# Estimates from a network trained on simulations (not first-principles results)

- Na0.5Ag0.5NbO3/SrZr0.75Hf0.25O3 heterojunction, coherently strained to (001)-oriented La0.5Y0.5ScO3: an ML model of a dielectric-dependent hybrid+SOC (remark: this method failed a lab check) conduction band offset ΔEc (positive if lower in the first layer) 2.37 eV
- AgTaO3/KTa0.5Sb0.5O3 heterojunction, coherently strained to (001)-oriented YAl0.5Sc0.5O3: an ML model of a dielectric-dependent hybrid+SOC (remark: this method failed a lab check) conduction band offset ΔEc (positive if lower in the first layer) 1.07 eV
- KTa0.25Nb0.75O3/NaTaO3 heterojunction, coherently strained to (001)-oriented SrTiO3: an ML model of a dielectric-dependent hybrid+SOC (remark: this method failed a lab check) conduction band offset ΔEc (positive if lower in the first layer) 1.07 eV
- NaTaO3/LaGaO3 heterojunction, coherently strained to (001)-oriented NdScO3: an ML model of a dielectric-dependent hybrid+SOC (remark: this method failed a lab check) conduction band offset ΔEc (positive if lower in the first layer) 1.45 eV
- PbHf0.75Sn0.25O3/Ba0.5Ca0.5SnO3 on SrZrO3(001): an ML model of a dielectric-dependent hybrid+SOC (remark: this method failed a lab check) conduction band offset ΔEc (positive if lower in the first layer) -0.97 eV
- SrZr0.25Ge0.75O3/Ba0.5Ca0.5Zr0.75Ge0.25O3 heterojunction, coherently strained to (001)-oriented SrTiO3: an ML model of a dielectric-dependent hybrid+SOC (remark: this method failed a lab check) conduction band offset ΔEc (positive if lower in the first layer) 0.82 eV
- LaScO3/SrSnO3 heterojunction, coherently strained to (001)-oriented PbSn0.5Ti0.5O3: an ML model of a dielectric-dependent hybrid+SOC (remark: this method failed a lab check) conduction band offset ΔEc (positive if lower in the first layer) -2.54 eV
- β-AlIn0.25Ga0.75O3/β-AlGaO3 heterojunction, coherently strained to (001)-oriented β-Al1.25Lu0.75O3: an ML model of a dielectric-dependent hybrid+SOC (remark: this method failed a lab check) conduction band offset ΔEc (positive if lower in the first layer) 0.46 eV
- SrZrO3/Ca0.5Pb0.5ZrO3 heterojunction, coherently strained to (001)-oriented Ba0.5Sr0.5Hf0.5Sn0.5O3: an ML model of a dielectric-dependent hybrid+SOC (remark: this method failed a lab check) conduction band offset ΔEc (positive if lower in the first layer) -0.10 eV
- β-AlIn0.25Ga0.75O3/β-AlIn0.5Ga0.5O3 heterojunction, coherently strained to (010)-oriented β-Al1.25Ga0.75O3: an ML model of a dielectric-dependent hybrid+SOC (remark: this method failed a lab check) conduction band offset ΔEc (positive if lower in the first layer) -0.69 eV
- KNbO3/NaTa0.25Sb0.75O3 heterojunction, coherently strained to (001)-oriented SrSnO3: an ML model of a dielectric-dependent hybrid+SOC (remark: this method failed a lab check) conduction band offset ΔEc (positive if lower in the first layer) 0.16 eV
- Ca0.5Pb0.5SnO3/KTaO3 heterojunction, coherently strained to (001)-oriented KTa0.5Nb0.5O3: an ML model of a dielectric-dependent hybrid+SOC (remark: this method failed a lab check) conduction band offset ΔEc (positive if lower in the first layer) -0.41 eV
- K0.5Ag0.5NbO3/CaSnO3 heterojunction, coherently strained to (001)-oriented LaInO3: an ML model of a dielectric-dependent hybrid+SOC (remark: this method failed a lab check) conduction band offset ΔEc (positive if lower in the first layer) 0.67 eV
- Na0.5Ag0.5TaO3/AgNbO3 heterojunction, coherently strained to (001)-oriented Ca0.5Pb0.5Sn0.5Ti0.5O3: an ML model of a dielectric-dependent hybrid+SOC (remark: this method failed a lab check) conduction band offset ΔEc (positive if lower in the first layer) -0.90 eV
- Sr0.5Pb0.5HfO3/PbHf0.75Ti0.25O3 on Ba0.5Pb0.5Hf0.25Sn0.75O3(001): an ML model of a dielectric-dependent hybrid+SOC (remark: this method failed a lab check) conduction band offset ΔEc (positive if lower in the first layer) -0.99 eV
- LaAl0.75Sc0.25O3/AgNbO3 heterojunction, coherently strained to (001)-oriented SrTiO3: an ML model of a dielectric-dependent hybrid+SOC (remark: this method failed a lab check) conduction band offset ΔEc (positive if lower in the first layer) -3.04 eV
- La0.5Bi0.5Ga0.25Sc0.75O3/Ba0.5Sr0.5ZrO3 heterojunction, coherently strained to (001)-oriented Sr0.5Pb0.5HfO3: an ML model of a dielectric-dependent hybrid+SOC (remark: this method failed a lab check) conduction band offset ΔEc (positive if lower in the first layer) 0.63 eV
- Ba0.5Pb0.5TiO3/SrZr0.75Hf0.25O3 heterojunction, coherently strained to (001)-oriented Sr0.5Pb0.5HfO3: an ML model of a dielectric-dependent hybrid+SOC (remark: this method failed a lab check) conduction band offset ΔEc (positive if lower in the first layer) 2.18 eV
- K0.5Ag0.5SbO3/CaSnO3 heterojunction, coherently strained to (001)-oriented BiScO3: an ML model of a dielectric-dependent hybrid+SOC (remark: this method failed a lab check) conduction band offset ΔEc (positive if lower in the first layer) 2.43 eV
- Sr0.5Pb0.5ZrO3/PbZrO3 heterojunction, coherently strained to (001)-oriented YGaO3: an ML model of a dielectric-dependent hybrid+SOC (remark: this method failed a lab check) conduction band offset ΔEc (positive if lower in the first layer) -0.88 eV
- β-Al1.25Ga0.75O3/β-In0.5Ga1.5O3 on β-Al0.25In0.25Ga1.5O3(010): an ML model of a dielectric-dependent hybrid+SOC (remark: this method failed a lab check) conduction band offset ΔEc (positive if lower in the first layer) -1.68 eV
- PbZr0.75Sn0.25O3/PbZrO3 heterojunction, coherently strained to (001)-oriented NdScO3: an ML model of a dielectric-dependent hybrid+SOC (remark: this method failed a lab check) conduction band offset ΔEc (positive if lower in the first layer) 0.17 eV
- BaSnO3/Sr0.5Pb0.5HfO3 heterojunction, coherently strained to (001)-oriented BaTiO3: an ML model of a dielectric-dependent hybrid+SOC (remark: this method failed a lab check) conduction band offset ΔEc (positive if lower in the first layer) 1.90 eV
- BiAlO3/SrTiO3 on SrHfO3(001): an ML model of a dielectric-dependent hybrid+SOC (remark: this method failed a lab check) conduction band offset ΔEc (positive if lower in the first layer) 0.44 eV
- Ba0.5Pb0.5Hf0.75Sn0.25O3/YLuO3 heterojunction, coherently strained to (001)-oriented K0.5Ag0.5TaO3: an ML model of a dielectric-dependent hybrid+SOC (remark: this method failed a lab check) conduction band offset ΔEc (positive if lower in the first layer) 2.56 eV
- KNbO3/Ba0.5Pb0.5TiO3 heterojunction, coherently strained to (001)-oriented BiGa0.75In0.25O3: an ML model of a dielectric-dependent hybrid+SOC (remark: this method failed a lab check) conduction band offset ΔEc (positive if lower in the first layer) 0.47 eV
- K0.5Na0.5NbO3/LaScO3 heterojunction, coherently strained to (001)-oriented LaScO3: an ML model of a dielectric-dependent hybrid+SOC (remark: this method failed a lab check) conduction band offset ΔEc (positive if lower in the first layer) 3.09 eV
- β-Al0.5In0.5GaO3/β-(In0.125Ga0.875)2O3 heterojunction, coherently strained to (001)-oriented β-Al0.75Ga1.25O3: an ML model of a dielectric-dependent hybrid+SOC (remark: this method failed a lab check) conduction band offset ΔEc (positive if lower in the first layer) -0.09 eV
- β-(Al0.75Ga0.25)2O3/β-(Al0.625Ga0.375)2O3 heterojunction, coherently strained to (−201)-oriented β-In0.25Ga1.75O3: an ML model of a dielectric-dependent hybrid+SOC (remark: this method failed a lab check) conduction band offset ΔEc (positive if lower in the first layer) -0.17 eV
- β-Al0.5In0.25Ga1.25O3/β-Al2O3 heterojunction, coherently strained to (−201)-oriented β-Ga2O3: an ML model of a dielectric-dependent hybrid+SOC (remark: this method failed a lab check) conduction band offset ΔEc (positive if lower in the first layer) 1.43 eV
- β-(Al0.75In0.25)2O3/β-AlGaO3 heterojunction, coherently strained to (001)-oriented β-In0.25Ga1.75O3: an ML model of a dielectric-dependent hybrid+SOC (remark: this method failed a lab check) conduction band offset ΔEc (positive if lower in the first layer) -0.01 eV
- K0.5Ag0.5Ta0.5Nb0.5O3/KNbO3 heterojunction, coherently strained to (001)-oriented Ba0.5Pb0.5SnO3: an ML model of a dielectric-dependent hybrid+SOC (remark: this method failed a lab check) conduction band offset ΔEc (positive if lower in the first layer) -0.32 eV